ML estimates for materials that may not exist:

ML-r2SCAN+rVV10 with HSE06 band edges run on Os(0001) on Y2Si2O7(110) (thortveitite structure) finished: electron barrier = 2.64 eV
ML-r²SCAN run on Au3Pt on amorphous ZrO2 (remark: a learned potential made the glass) finished: unrelaxed work of separation = 0.69 J/m²
ML-r²SCAN run on ErAlInPO7 (P1) (remark: without LO-TO splitting) finished: highest zone-center phonon frequency = 979 cm⁻¹
ML-r²SCAN run on trigonal Zn7In2Te9 (P3m1) finished: shear modulus = 20.4 GPa
ML-r2SCAN+rVV10 run on orthorhombic CaCu2Si2O7 (Cmcm) finished: formation energy = -2.38 eV per atom
ML-r²SCAN run on tetragonal SrRh2P4(110) (I4/mmm) finished: surface energy = 0.70 J/m²
ML-HSE run on tetragonal Hf3ZrO8 (I-42m), Nb dopant on a Zr site (remark: further charges may be stable) finished: transition level above valence band (0/-1) = 4.44 eV
ML-r2SCAN+U run on trigonal PVPtO6 (P-31c) finished: hole mass = 1.95 m_e
ML-r²SCAN run on rhombohedral Ba3SnSeS3 (R3m) finished: mean electron effective mass = 0.47 electron masses
ML-r²SCAN run on Ag2CdSiSe4 (Pmn21), Ag and Cd on each other's sites, charge: 0 finished: energy to exchange two nearby atoms = 0.18 eV
ML-r²SCAN run on HfRu in contact with HfSiO4 (remark: a learned potential made the glass; this method failed a lab check) finished: effective work function = 4.10 eV
ML-r²SCAN run on orthorhombic Rh2CrTeO8 (Cmmm) finished: bulk modulus = 230 GPa
ML-r²SCAN run on cubic Th6In23(110) (Fm-3m) finished: work function = 3.96 eV
ML-r²SCAN run on amorphous SiO2/HfO2 interface modified by an oxide layer of 75 at.% Fe and 25 at.% Ge on a cation basis (remark: a learned potential made the glass; this method failed a lab check; the HfO2 is largely crystalline) finished: threshold shift = -0.156 V
ML-r2SCAN+rVV10 run on hexagonal BiPt2Te2 (P63/mmc) finished: estimated band gap = 0.00 eV
ML-r²SCAN run on hexagonal Zr3Hf3SiIr2(11-20) (P-62m) finished: surface energy = 1.94 J/m²
ML-r2SCAN+rVV10 run on rhombohedral ScTiNi2Sn2(11-20) (R3m) finished: surface energy = 1.86 J/m²
ML-G0W0 with spin-orbit coupling run on monoclinic Cs2SrCaBr6 (P21/c) finished: estimated band gap = 7.42 eV
ML-r2SCAN+rVV10 run on monoclinic Cs3NbTeS3 (Pm), neutral S vacancy, S-rich limit finished: formation energy = 4.09 eV
ML-r2SCAN+rVV10 run on 1L GaSe supported on TiC (100) finished: unrelaxed work of separation = 0.40 J/m²
ML-r2SCAN+rVV10 with HSE06 band edges run on I-42d CuAlS2(103) on P-3m1 SnS2(0001) finished: valence offset (film less substrate) = 0.94 eV
ML-r²SCAN run on orthorhombic Mg3Al3Fe3Ni16 (Pbam) finished: plasma frequency = 3.28 eV
ML-r²SCAN run on melt-quenched amorphous Nb0.62Ti0.38O2.31 (remark: a learned potential made the glass) finished: static dielectric constant = 27.1
ML-r²SCAN run on amorphous SiO2/HfO2 interface modified by an oxide layer of 75 at.% Nd and 25 at.% Tl on a cation basis (remark: a learned potential made the glass; this method failed a lab check; the HfO2 is largely crystalline) finished: threshold shift = -0.730 V